ML-r2SCAN+D3 gives amorphous Ge$_7$As$_{15}$S$_{78}$ (remark: a learned potential made the glass) a predicted E$_g$ (without band tails) of 2.30 eV.